These calculated values have been blurred a little, so none is exact

Formula  Symmetry  System  Functional  Result
monoclinic HfO2  -  Ba on Hf's site next to interstitial H  approximate HSE06  binding energy of the complex formed via Ba_Hf(-2) + H_i(-1) → Ba_Hf–H_i(-3) 0.6 eV
alpha-Al2O3  R-3c  H_i interstitial next to an O interstitial  approximate HSE06  binding energy (positive if they attract) (H_i(+1) + O_i(0) → H_i–O_i(+1)) 0.33 eV
wurtzite GaN  -  F at a site normally held by N and Sn at a site normally held by Ga on neighbouring sites  approximate HSE06  neutral-state association energy 1.63 eV